Machine-learning estimates, not calculations

{"formula": "ZnF2(110) (rutile type)–Zn(0001) interface", "xc": "ML-estimated r2SCAN+rVV10", "remark": "this method failed a lab check: a work of adhesion's change between two substrates", "interfacial work of separation [J/m^2]": 0.5}
{"formula": "Al(111) [Fm-3m] on Sr4As2O(001) [I4/mmm]", "xc": "ML-estimated r2SCAN+rVV10", "remark": "this method failed a lab check: work of separation", "interfacial work of separation [J/m^2]": 1.03}
{"formula": "Pb(111) on HfN(110) (rock salt structure)", "xc": "ML-estimated r2SCAN+rVV10", "remark": "this method has passed no lab check, and failed one on pairs that react", "interfacial work of separation [J/m^2]": 1.99}
{"formula": "PtGe(001) [Pnma] on CoGe2(201) [Cmce]", "xc": "ML-estimated r2SCAN+rVV10", "interfacial work of separation [J/m^2]": 2}
{"formula": "I4/mcm CsN3(110) on P63/mmc GaS(0001)", "xc": "ML-estimated r2SCAN+rVV10", "interfacial work of separation [J/m^2]": 0.02}
{"formula": "RhSi(001) (FeSi type)–Fe(110) interface", "xc": "ML-estimated r2SCAN+rVV10", "remark": "this method has passed no lab check, and failed one on pairs that react", "interfacial work of separation [J/m^2]": 3.73}
{"formula": "Ir(100) [Fm-3m] on TiW(100) [Fd-3m] [bcc (100)]", "xc": "ML-estimated r2SCAN+rVV10", "interfacial work of separation [J/m^2]": 6.54}
{"formula": "P-6m2 WC(10-11) on Cmc21 WP2(010)", "xc": "ML-estimated r2SCAN+rVV10", "interfacial work of separation [J/m^2]": 2.78}